Ir$_{6}$Cu$_{4}$V$_{3}$Mn$_{2}$ (P2/m) by ML-r2SCAN meta-GGA → estimated bandgap energy 0.00 eV
Tb$_{3}$FeS$_{4}$ (P-1), V$_{\mathrm{Fe}}$[0], Fe-rich growth conditions by ML-r2SCAN meta-GGA → defect formation enthalpy ΔH$_{f}$ -0.23 eV
La$_{2}$SrSe$_{4}$ (Cmcm), Nb$_{\mathrm{Sr}}$ by ML-DD-RSH-CAM (remark: further charges may be stable) → (0/-1) acceptor level above the valence band 2.68 eV
La$_{2}$Sr$_{2}$O$_{2}$Te$_{3}$ (C2/m), (30-1) surface, from the bulk band edges by ML-r2SCAN meta-GGA → ionization potential (IP) 4.61 eV
ZnCo$_{4}$Te$_{4}$O$_{12}$Br$_{2}$ (C2/c) by ML-r2SCAN+U+rVV10 → modulus of rigidity 21.6 GPa
La$_{9}$Si$_{2}$Ag$_{3}$Pd$_{26}$ (P6$_{3}$mc) by ML-r2SCAN meta-GGA → estimated bandgap energy 0.00 eV
ordered Ca$_{3}$Sn$_{0.25}$Ge$_{0.75}$Te$_{2}$S$_{2}$ (Cc) by ML-G0W0 with spin-orbit coupling → estimated bandgap energy 1.83 eV
BeNaTeBr (P63/mcm) by ML-r2SCAN+rVV10 → average lattice thermal conductivity κ$_{L}$ at 300 K without isotope scattering (Boltzmann transport equation, r2SCAN) 1.92 W m-1 K-1
ordered ZnTe$_{0.8}$S$_{0.2}$ (Imm2), P$_{\mathrm{S}}$ by ML-r2SCAN+rVV10 with HSE06 band edges (remark: further charges may be stable) → (0/-1) acceptor level above the valence band 0.06 eV
C8H16N2O6Zn (P21/c), (110) surface by ML-r2SCAN+rVV10 → ionization potential (IP) 5.96 eV
Nb(110)/C-terminated MoC(0001) stack by ML-r2SCAN+rVV10 (remark: this method failed a lab check) → reversible work per unit area to separate the interface into two free surfaces 6.59 J/m²
OsSr$_{4}$O$_{6}$ (R-3c) by ML-r2SCAN, quasi-harmonic to first order → r²SCAN orientation-averaged coefficient of linear thermal expansion at 300 K 11.5 ×10⁻⁶ K⁻¹
ordered MgAl$_{2}$Sn$_{0.75}$Ge$_{0.25}$P$_{4}$ (I-4), Mg$_{\mathrm{Al}}$, optimal growth conditions for forming the defect by ML-r2SCAN+rVV10 with HSE06 band edges (remark: further charges may be stable) → defect formation energy E^f for a mid-gap Fermi level 0.65 eV
monolayer BiOBr on Pd(100) by ML-r2SCAN+rVV10 → work of separation without relaxation 0.80 J/m²
Ru$_{2}$FrP$_{2}$ (I4/mmm), (111) surface by ML-r2SCAN meta-GGA → r2SCAN-calculated adsorption energy E$_{ads}$ for H$_{2}$O -0.78 eV
NaBi(WO4)2 (P21/m) by ML-HSE06 hybrid DFT → estimated bandgap energy 4.02 eV